Every entry in this file is a machine-learned estimate of what the listed functional would return, not a calculated or measured result. Some random noise has been added.

ML-estimated r2SCAN puts the interfacial work of separation for Sn(100) on C40-type TaSi2(10-11) with Mn at 9.9 atoms per nm² where the two meet (remark: not checked against measurements) at 2.35 J/m2.
System: the Cu(111)/Nb-ended NbB2(0001) (aluminium diboride structure) boundary decorated with 1.3e15 atoms/cm² of Cr (remark: this method has passed no lab check, and failed one on pairs that react); functional: ML-estimated r2SCAN+rVV10; interfacial work of separation (both surfaces relaxed, impurity retained by the one that binds it more strongly): about 4.0 J/m2.
In this work, the interfacial work of separation for the Cu(111)/Ta-ended Ta2N(0001) (ε-Fe2N structure) stack with 6.9e14 Cl atoms per square centimetre between the layers (remark: not checked against measurements) at the ML-estimated r2SCAN level is 0.05 J/m².
We report the ML-estimated r2SCAN+rVV10 separation energy per unit area (after relaxation, impurity kept on the side that minimizes the energy) for the Au(111)/Sc2O3(110) (bixbyite structure) boundary decorated with O at a coverage of 3/4 ML (remark: this method failed a lab check: a work of adhesion's change between two substrates) as 1.28 J/m².
Going by ML-estimated r2SCAN+rVV10, the relaxed work of adhesion for a layer of Sb(0001) on a substrate of Re-ended rhenium diboride-type ReB2(0001) with 1 ML of B sandwiched between them (remark: this method has passed no lab check, and failed one on pairs that react) should be 1.6 J/m².
Based on ML-estimated r2SCAN+rVV10, the relaxed interfacial work of separation for Ag(001) bonded to Mo2C(111) (ζ-Fe2N structure) with Ti at an areal density of 6.1 nm^-2 in between (remark: this method has passed no lab check, and failed one on pairs that react) is estimated at 2.9 J/m².
As for the In(101)/B-ended CuAl2-type Mo2B(001) junction incorporating 5.4e14 atoms/cm² of Cl (remark: this method has passed no lab check, and failed one on pairs that react), the work of separation after relaxation with ML-estimated r2SCAN+rVV10 comes out at 1.0 J/m2.
Entry for the Tl(0001)/scheelite-type BaWO4(001) boundary decorated with 10.3 atoms of C per square nanometre (remark: this method failed a lab check: a work of adhesion's change between two substrates): ML-estimated r2SCAN+rVV10 film-substrate work of separation (including relaxation, with the impurity remaining on the surface where it is more stable) = 0.49 J/m2.
If you need the relaxed separation energy per unit area for the Cu3Au(111)/tetragonal zirconia-type ZrO2(101) boundary decorated with Cl at 0.60 monolayer coverage (remark: not checked against measurements), ML-estimated r2SCAN gives 0.1 J/m2.
ML-estimated r2SCAN+rVV10 puts the relaxed work of separation (impurity left on the energetically preferred surface) for an overlayer of Au(001) on V-ended aluminium diboride-type VB2(0001) with a sheet density of 5.4e14 Zr atoms per cm² at the buried interface (remark: this method has passed no lab check, and failed one on pairs that react) at 4.25 J/m².
Going by ML-estimated r2SCAN, the work of adhesion (energy per area to part the interface into relaxed surfaces, leaving the impurity where the energy is lower) for Ni(111) on rock salt-type ZrN(110) with 2.3e14 atoms/cm² of Mg trapped beneath the film (remark: not checked against measurements) should be 3.2 J/m².
The predicted work of separation after relaxation for Cu(001) bonded to rock salt-type NbC(110) with a sheet density of 2.6e14 Si atoms per cm² in between (remark: not checked against measurements), using ML-estimated r2SCAN, is 2.7 J/m².
The work of separation after relaxation for the Os(0001)/B-ended aluminium diboride-type ScB2(0001) boundary decorated with 10.0 atoms of Al per square nanometre (remark: not checked against measurements), according to ML-estimated r2SCAN, is 3.8 J/m2.
What does ML-estimated r2SCAN+rVV10 give for the relaxed interfacial work of separation of Ir(111) on Sr-ended SrHfO3(010) (orthorhombic perovskite structure) with 8.0 S atoms per square nanometre where the two meet (remark: this method failed a lab check: a work of adhesion's change between two substrates)? 0.8 J/m².
